# ML estimates for possibly hypothetical materials (not simulated directly)

ML-r2SCAN meta-GGA run on Sb in Ag at 400 K finished: grain-boundary segregation free energy ΔG_seg = -0.2 eV
ML-r²SCAN with HSE06 band edges run on NaW2O9Nb [P212121], missing Nb atom (v_{Nb}), in the growth that favours it most (remark: further charges may be stable) finished: ΔHf (EF = E_VBM + Eg/2) = 5.4 eV
ML-r2SCAN meta-GGA run on Ba3Sr2Mg [Cmmm] finished: plasma frequency ωp = 2.0 eV
ML-r2SCAN meta-GGA run on Hf4Zr3N8 [C2/m], neutral N vacancy, N-rich finished: formation energy = 3.9 eV
ML-r²SCAN with HSE06 band edges run on Sc2SeS2 [Immm], F substitutional on Se (F_{Se}) (remark: further charges may be stable) finished: trap level Et − Ev (+/0) = 2.1 eV
ML-r2SCAN meta-GGA run on Nb [Im-3m], dilute S solute finished: solution energy E_sol (elemental solute reference) = -1.0 eV
ML-r²SCAN+rVV10 with HSE06 band edges run on Fm-3m HfN(100) on Ia-3 In2O3(110) (remark: this method failed a lab check) finished: barrier height ΦBn = -0.5 eV
ML-r²SCAN with HSE06 band edges run on gudmundite (FeSbS), O substitutional on S (O_{S}), in the growth that favours it most (remark: further charges may be stable) finished: ΔHf (EF = E_VBM + Eg/2) = 1.9 eV
ML-r2SCAN meta-GGA run on Ru2NbZn [P4/mmm] finished: heat of formation = -0.3 eV atom⁻¹
ML-HSE06 hybrid DFT run on Au2CaGe [Cmcm] finished: estimated electronic band gap = 0.0 eV
ML-r²SCAN+rVV10 run on Immm Nb3B4(001) on P63/mmc BN(0001), fit 2 (remark: this method failed a lab check) finished: work of separation per unit area = 0.8 J m⁻²
ML-G0W0 with spin-orbit coupling run on LiGe3P3 [Pbam] finished: estimated electronic band gap = 1.7 eV
ML-HSE06 hybrid DFT run on ordered Ba2In1.5Ga0.5Se5 [Cmme] finished: estimated electronic band gap = 2.4 eV
ML-r²SCAN+rVV10 run on Ba11InSb9 [Iba2] (remark: without LO-TO splitting) finished: highest-frequency Γ mode without LO–TO splitting = 169 cm⁻¹
ML-r²SCAN+U run on Fe4GeAs2P2O15 [P-1] finished: effective mass (holes) = 42 m₀
ML-r²SCAN with HSE06 band edges run on LuVO4 [I41/amd], interstitial Li (remark: further charges may be stable) finished: trap level Et − Ev (+/0) = 3.7 eV